Neural-network predictions (not simulated directly)

Compound  Theory  Interface dipole [eV]
fcc Rh(111) on a rhombohedral Sb2TeSe2(0001) substrate  ML-r2SCAN+rVV10  0.9